Surrogate-model predictions

zinc-blende boron monoarsenide, V(B)-mediated Ge(B) diffusion, -1 charge state | surrogate r²SCAN | migration barrier 3.58 eV
β-trisilicon tetranitride, interstitial Fe diffusion, +2 charge state | ML-r²SCAN | migration barrier 0.47 eV
monoclinic zirconium oxide, Sr–C defect pair (Sr(Zr)–C(Zr)) | ML-predicted HSE06 | binding energy (positive if they attract) (between neutral defects) 1.91 eV
c-elemental silicon, Na–Fe defect pair (Na(i)–Fe(i)) | ML-HSE06 | binding energy (positive if they attract) (Fe_i(+1) + Na_i(+1) → Fe_i–Na_i(+2)) -0.25 eV
zinc-blende gallium(III) antimonide, interstitial Ge diffusion, -2 charge state | ML-estimated r²SCAN | migration barrier 1.02 eV
h-boron nitride, Co–Ga defect pair (Co(i)–Ga(B)) | ML-estimated HSE06 (remark: shallow levels aren't counted) | transition level below conduction band (+2/+1) 4.38 eV
bromellite (beryllium monoxide), Mo–C defect pair (Mo(Be)–C(O)) | ML-predicted HSE06 (remark: shallow levels aren't counted) | transition level below conduction band (+5/+4) 9.2 eV
ordered Hf0.5Zr0.5O2 in Pc, #7, Zn–Ge defect pair (Zn(Zr)–Ge(Zr)), an ordered alloy | ML-predicted HSE06 | binding energy (positive if they attract) (Fermi level at mid-gap) 0.35 eV
rock-salt magnesium monoxide, V(Mg)-mediated Ba(Mg) diffusion, -2 charge state | ML-estimated r²SCAN | migration barrier 2.82 eV
hafnium dioxide (HfO2) in Pca2_1, #29, Li–Y defect pair (Li(i)–Y(Hf)) | ML-HSE06 | binding energy (positive if they attract) (between neutral defects) 5.27 eV
wurtzite gallium mononitride, N–Ga defect pair (N(i)–Ga(i)) | surrogate HSE06 (remark: shallow levels aren't counted) | transition level above valence band (+3/+2) 0.34 eV
zinc-blende gallium monophosphide, Hf–Al defect pair (Hf(Ga)–Al(Ga)) | surrogate HSE06 | binding energy (positive if they attract) (between neutral defects) 0.01 eV
rhombohedral lanthanum aluminum oxide, Cd–Al defect pair (Cd(La)–Al(O)) | ML-HSE06 (remark: shallow levels aren't counted) | transition level above valence band (+4/+2) 2.49 eV
zinc-blende Si0.5Ge0.5, Fe–B defect pair (Fe(i)–B(Ge)), an ordered alloy | ML-predicted HSE06 (remark: shallow levels aren't counted) | transition level below conduction band (0/-1) 0.18 eV
HfSiO4 in I41/amd, I migration by the vacancy mechanism, zircon-type, on O's site, paired with a vacancy of O, charge +1 | ML-predicted r²SCAN | migration barrier 4.32 eV
β-gallia, Fe–Fe defect pair (Fe(Ga)–Fe(Ga)) | ML-predicted HSE06 (remark: shallow levels aren't counted) | transition level above valence band (0/-1) 3.83 eV
anatase titanium(IV) oxide, V(Ti)-mediated P(Ti) diffusion, -3 charge state | surrogate HSE06 | migration barrier 2.65 eV
cubic indium monophosphide in F-43m, #216, Al–Ag defect pair (Al(In)–Ag(In)) | surrogate HSE06 | binding energy (positive if they attract) (Ag_In(0) + Al_In(0) → Ag_In–Al_In(0)) 0.06 eV
zinc-blende gallium monoarsenide, Li–C defect pair (Li(i)–C(Ga)) | ML-HSE06 | binding energy (positive if they attract) (C_Ga(+1) + Li_i(+1) → C_Ga–Li_i(+2)) -0.2 eV
zinc-blende carborundum, S–In defect pair (S(C)–In(C)) | ML-HSE06 | binding energy (positive if they attract) (Fermi level at the valence band's top) -0.91 eV
wurtzite aluminium nitride, Fe–C defect pair (Fe(Al)–C(N)) | ML-HSE06 (remark: shallow levels aren't counted) | transition level above valence band (+1/0) 0.7 eV
rutile tin(IV) oxide in P4_2/mnm, #136, S–Mg defect pair (S(O)–Mg(Sn)) | ML-estimated HSE06 (remark: shallow levels aren't counted) | transition level above valence band (+5/+4) 0.51 eV
low quartz (silicon(IV) oxide), K–F defect pair (K(i)–F(i)) | ML-HSE06 | binding energy (positive if they attract) (Fermi level at the valence band's top) -0.48 eV
hexagonal lanthanum(III) oxide in P-3m1, #164, Lu–As defect pair (Lu(La)–As(O)) | surrogate HSE06 | binding energy (positive if they attract) (As_O(+7) + Lu_La(0) → As_O–Lu_La(+7)) 0.75 eV
zircon (ZrSiO4), Li–Sc defect pair (Li(i)–Sc(Zr)) | ML-HSE06 (remark: shallow levels aren't counted) | transition level above valence band (0/-2) 6.19 eV
C in Fd-3m, As on C's site next to Au on C's site | ML-HSE06 (remark: shallow levels aren't counted) | transition level above valence band (-1/-2) 4.55 eV
CuAu-type In0.5Ga0.5As, Lu–Al defect pair (Lu(Ga)–Al(In)), an ordered alloy | ML-predicted HSE06 | binding energy (positive if they attract) (Fermi level at the conduction band's bottom) 0.05 eV
InGaZnO4 in P2/m, Be on In's site next to Mg on Zn's site, an ordered alloy | ML-estimated HSE06 (remark: shallow levels aren't counted) | transition level above valence band (+1/0) 0.35 eV
alpha-aluminium oxide, Se–C defect pair (Se(O)–C(Al)) | ML-estimated HSE06 | binding energy (positive if they attract) (C_Al(-3) + Se_O(0) → C_Al–Se_O(-3)) 1.9 eV
tetragonal SrTiO3 in I4/mcm, Cd on Ti's site next to a vacancy of Sr | estimated HSE06 | binding energy (positive if they attract) (Fermi level at the conduction band's bottom) -0.27 eV
2H-molybdenum(IV) sulfide, O–Se defect pair (O(i)–Se(S)) | estimated HSE06 | binding energy (positive if they attract) (Se_S(0) + O_i(0) → Se_S–O_i(0)) -0.07 eV
garnet Y3Al5O12, V(O)-mediated C(O) diffusion, neutral | ML-predicted r²SCAN | migration barrier 1.86 eV